Machine-learning estimates, not calculations

Q: What does ML-predicted HSE06 give for As on Si's site next to interstitial Cr in diamond cubic Si in Fd-3m (remark: shallow levels aren't counted)?
A: The ε(+/0) − Ev is 1.1 eV.